film of Re3Sr on a-Al2O3, with 2 interfacial O atoms per nm² / ML-r2SCAN (remark: a learned potential made the glass) / unrelaxed work of adhesion: 2.15 J m⁻²
film of Mg3La on a-HfO2 / ML-r2SCAN (remark: a learned potential made the glass) / unrelaxed work of adhesion: 2.27 J m⁻²